Rough figures, taken from calculations and perturbed at random.

Going by approximate HSE06 with spin–orbit coupling, the change in electron Schottky barrier height for P for Ge in the film (site 11, with 6 Ti and 2 Si as neighbours) at a contact of amorphous Ti0.50(Si,Ge)0.50 on Si0.5Ge0.5, sample 10 should be about 0.1 eV.
Checked the approximate DFT (r2SCAN) partitioning energy (bulk Ge minus bulk Si) for the Br interstitial at the interface between Ge and the Si(111) substrate (1.95×10¹⁴ cm⁻²) (remark: another sort of site lies lower) and got -0.4 eV.
Next is monoclinic BiSe2(100) covered by cubic AlAs(100), where approximate r2SCAN+rVV10 with HSE06 band edges puts the CBO (AlAs relative to BiSe2) at about 0.8 eV.
Approximate r2SCAN+rVV10 | the B2 YAg(100)/cubic LaRu2(100) interface | ideal work of separation | 3.00 J/m2
Using approximate r2SCAN+rVV10 with HSE06 band edges, we find that the CBO (CdZnTe2 relative to SrCuAs) for hexagonal SrCuAs(10-10) covered by tetragonal CdZnTe2(100) [zincblende (110)] is -0.6 eV.
Approximate DFT (r2SCAN) | the Ge/Si0.25Ge0.75(001) heterojunction with an interfacial Ge or Si atom replaced by Bi (1.59×10¹⁴ cm⁻²) (remark: the alloy is an ordered stand-in) | segregation energy from bulk Si0.25Ge0.75 | about 0.00 eV
Approximate hybrid DFT (HSE06) pair binding energy (positive = bound) for neutral pair from neutral constituents for Sc on Al's site next to Ti on Al's site in wurtzite AlN (P63mc): about 0.15 eV.
With approximate HSE06 with spin–orbit coupling, the CBO (In0.875Ga0.125As0.3125P0.6875 relative to In0.875Al0.125P) for InxAl1−xP (x = 0.875)/In0.875Ga0.125As0.3125P0.6875 (substrate: InP(110)) is about -0.18 eV.
When the rhombohedral AlF3(0001)/rhombohedral ZnPdF6(0001) interface is treated with approximate r2SCAN+rVV10, the ideal work of separation is about 1.7 J/m2.
Result for an atom of tin inserted among 2 Ti and 8 Si neighbours in a void of the amorphous Ti0.33Si0.67 contact film on Si (sample no. 1, site no. 1), approximate r2SCAN (Ansatz, on VASP's structure, spin orbit: False) level, impurity segregation energy from the bulk: about 1.3 eV.
Here the VBO (BaZrO3 relative to Sr2In2O5) for orthorhombic Sr2In2O5(100) covered by cubic BaZrO3(100) is given by approximate r2SCAN+rVV10 with HSE06 band edges as -2.5 eV.
Entry for vacancy-assisted diffusion of substitutional Co on Ti sites in hcp Ti (remark: The search reached its limit of time before it had tried every likely hop, so a lower path is likelier than usual): approximate DFT (r2SCAN) E_f^vac = 2.47 eV.
The predicted VBO (Ba2ZnN2 relative to SiC) for I4/mmm Ba2ZnN2(110) on F-43m SiC(110), using approximate r2SCAN+rVV10 with HSE06 band edges, is 0.85 eV.
When a-Ti0.50Si0.50/Si (contact sample 14, dopant: P_Si, plane 4, site 4, NN: 4 Si) is treated with approximate r2SCAN (VASP, relaxed), the impurity segregation energy from the bulk is about 0.1 eV.
With approximate hybrid DFT (HSE06), the pair binding energy (positive = bound) for neutral pair from neutral constituents for a complex of S substituting for O and Cu substituting for Zn in ZnO (remark: Cu_Zn–S_O can rearrange into a lower defect) is 0.24 eV.
According to approximate DFT (r2SCAN), the CBO (Ge relative to Si) for the Ge/Si(001) interface equals about 0.3 eV.
For nitrogen occupying the arsenic site at the boundary between the AlAs layer and the underlying GaAs(001) (0.78×10¹⁴ cm⁻²), the shift of the VBO and CBO (AlAs − GaAs) at the approximate DFT (r2SCAN) level of theory is about 0.0 eV.
